formula & space group & system & theory & energy to exchange two nearby atoms [eV] \\
\hline
TlHf$_2$S$_4$ & P2/c, no. 13 & Hf–S exchange defect, charge: 0 & ML-r²SCAN+rVV10 & 6.92 \\
Nb$_3$W & Immm, no. 71 & Nb–W exchange defect, charge: 0 & ML-r²SCAN & -0.03 \\